# Output of a DFT surrogate for possibly hypothetical materials

| formula | space group | theory | K_0 [GPa] |
|---|---|---|---|
| Fe8AlSi4 | R-3m, no. 166 | ML-PBEsol | 242 |